ML estimates for real and hypothetical materials (not first-principles results):

With ML-r2SCAN+rVV10, we obtain for a film of Ca₂ZnN₂ (001) [I4/mmm] on Ge₄As₂Te₇ (0001) [R3̄m] (remark: this method failed a lab check) an ideal work of separation (W_sep) of 0.6 J/m².

With ML-r2SCAN+rVV10, we obtain for a film of CaSO₄ (100) [Cmcm] on RbSmS₂ (0001) [R3̄m] (remark: this method failed a lab check) an ideal work of separation (W_sep) of 0.2 J/m².

Calculations on a film of Y₂O₃ (110) [Ia3̄] on GdScO₃ (100) [Pnma] with ML-r2SCAN+rVV10 (remark: this method failed a lab check) yield an ideal work of separation (W_sep) of 1.8 J/m².

Calculations on a film of Mg₂Si (110) [Fm3̄m] on HfO₂ (001) [Pbca], fit 2 with ML-r2SCAN+rVV10 (remark: this method failed a lab check) yield an ideal work of separation (W_sep) of 1.4 J/m².

With ML-r2SCAN+rVV10, we obtain for a film of Ti₂InN (0001) [P6₃/mmc] on MoSe₂ (0001) [P6₃/mmc] (remark: this method failed a lab check) an ideal work of separation (W_sep) of 1.9 J/m².

With ML-r2SCAN+rVV10, we obtain for a film of AgInSe₂ (110) [I4̄2d] on AlNbO₄ (001) [C2/m] (remark: this method failed a lab check) an ideal work of separation (W_sep) of 0.4 J/m².

With ML-r2SCAN+rVV10, we obtain for I4/mcm Mo2B(001) on P42/mnm TiO2(101) (remark: this method failed a lab check) an ideal work of separation (W_sep) of 3.1 J/m².

Calculations on a film of TiSi (210) [Pnma] on Cu (111) [Fm3̄m], fit 2 with ML-r2SCAN+rVV10 (remark: this method failed a lab check) yield an ideal work of separation (W_sep) of 3.0 J/m².

Calculations on a film of TiS₂ (0001) [P3̄m1] on La₂O₃ (110) [Ia3̄] with ML-r2SCAN+rVV10 (remark: this method failed a lab check) yield an ideal work of separation (W_sep) of 0.5 J/m².

Calculations on Ibam SiSe2(010) on I-42d CuBSe2(110) with ML-r2SCAN+rVV10 (remark: this method failed a lab check) yield an ideal work of separation (W_sep) of 0.2 J/m².

Calculations on a film of Sr₂TiO₄ (110) [I4/mmm] on Cu₂O (110) [Pn3̄m] with ML-r2SCAN+rVV10 (remark: this method failed a lab check) yield an ideal work of separation (W_sep) of 1.3 J/m².

With ML-r2SCAN+rVV10, we obtain for a film of YAlO₃ (001) [Pnma] on PbTiO₃ (100) [P4mm] (remark: this method failed a lab check) an ideal work of separation (W_sep) of 2.3 J/m².

Calculations on a film of GaN (112̄0) [P6₃mc] on GeO₂ (101̄1) [P3₁21] with ML-r2SCAN+rVV10 (remark: this method failed a lab check) yield an ideal work of separation (W_sep) of 1.9 J/m².

With ML-r2SCAN+rVV10, we obtain for a film of CaSe (100) [Fm3̄m] on Ru (101̄0) [P6₃/mmc] (remark: this method failed a lab check) an ideal work of separation (W_sep) of 1.7 J/m².

Calculations on a film of RbI (100) [Fm3̄m] on CaMg₂N₂ (0001) [P3̄m1] with ML-r2SCAN+rVV10 (remark: this method failed a lab check) yield an ideal work of separation (W_sep) of 0.2 J/m².

Calculations on I-4 ZnIn2Te4(001) on P4/mmm FePt(101) with ML-r2SCAN+rVV10 (remark: this method failed a lab check) yield an ideal work of separation (W_sep) of 1.7 J/m².

Calculations on a film of Ag (100) [Fm3̄m] on SrSb₂O₆ (101̄1) [P3̄1m] with ML-r2SCAN+rVV10 (remark: this method failed a lab check) yield an ideal work of separation (W_sep) of 1.0 J/m².

Calculations on a film of RbNdSe₂ (0001) [R3̄m] on La₂O₂Te (101) [I4/mmm] with ML-r2SCAN+rVV10 (remark: this method failed a lab check) yield an ideal work of separation (W_sep) of 0.7 J/m².

Calculations on Fm-3m Pt(111) on Pmn21 Cu2MgSiSe4(010) with ML-r2SCAN+rVV10 (remark: this method failed a lab check) yield an ideal work of separation (W_sep) of 1.5 J/m².

With ML-r2SCAN+rVV10, we obtain for a film of Li (111) [Im3̄m] on Au (110) [Fm3̄m] (remark: this method failed a lab check) an ideal work of separation (W_sep) of 2.9 J/m².

With ML-r2SCAN+rVV10, we obtain for a film of InN (101̄0) [P6₃mc] on BN (100) [F4̄3m] (remark: this method failed a lab check) an ideal work of separation (W_sep) of 2.3 J/m².

With ML-r2SCAN+rVV10, we obtain for a film of PtCoO₂ (0001) [R3̄m] on Sr₂Sn (101) [Pnma] (remark: this method failed a lab check) an ideal work of separation (W_sep) of 4.1 J/m².

With ML-r2SCAN+rVV10, we obtain for a film of RbF (100) [Fm3̄m] on PbSe (110) [Fm3̄m] (remark: this method failed a lab check) an ideal work of separation (W_sep) of 0.3 J/m².

Calculations on a film of LaCuO₂ (011̄2) [R3̄m] on GdGaO₃ (001) [Pnma] with ML-r2SCAN+rVV10 (remark: this method failed a lab check) yield an ideal work of separation (W_sep) of 1.4 J/m².

With ML-r2SCAN+rVV10, we obtain for P-42m AgIn5Se8(001) on P-3m1 BaMg2P2(0001) (remark: this method failed a lab check) an ideal work of separation (W_sep) of 0.7 J/m².

With ML-r2SCAN+rVV10, we obtain for a film of W (100) [Im3̄m] on RuO₂ (100) [P4₂/mnm] (remark: this method failed a lab check) an ideal work of separation (W_sep) of 5.5 J/m².

With ML-r2SCAN+rVV10, we obtain for C2/c LaNbO4(110) on P63/mmc Ru(0001) (remark: this method failed a lab check) an ideal work of separation (W_sep) of 1.3 J/m².

Calculations on a film of PbS (100) [Fm3̄m] on ErAs (100) [Fm3̄m] with ML-r2SCAN+rVV10 (remark: this method failed a lab check) yield an ideal work of separation (W_sep) of 0.9 J/m².

Calculations on a film of Ru₂Si (010) [Pnma] on TbAs (100) [Fm3̄m] with ML-r2SCAN+rVV10 (remark: this method failed a lab check) yield an ideal work of separation (W_sep) of 2.3 J/m².

Calculations on Im-3m Nb(110) on Pm-3m ErMg(110) with ML-r2SCAN+rVV10 (remark: this method failed a lab check) yield an ideal work of separation (W_sep) of 2.9 J/m².

Calculations on a film of SmRh (110) [Pm3̄m] on BaHI (001) [P4/nmm] with ML-r2SCAN+rVV10 (remark: this method failed a lab check) yield an ideal work of separation (W_sep) of 0.5 J/m².

With ML-r2SCAN+rVV10, we obtain for a film of VN (100) [Fm3̄m] on ZnSiO₃ (010) [C2/c] (remark: this method failed a lab check) an ideal work of separation (W_sep) of 1.2 J/m².